- BeSb in contact with amorphous Al2O3, interfacial oxygen 7 nm⁻²: ML-r2SCAN meta-GGA (remark: a learned potential made the glass) unrelaxed work of separation 2.79 J/m²
- K5TlF8 in I-4: ML-r2SCAN+rVV10 predicted band gap 3.94 eV
- CsAlTe4 in P212121: ML-r2SCAN meta-GGA shear modulus 7.1 GPa
- La2ZrP in I-4: ML-r2SCAN meta-GGA formation energy -0.82 eV/atom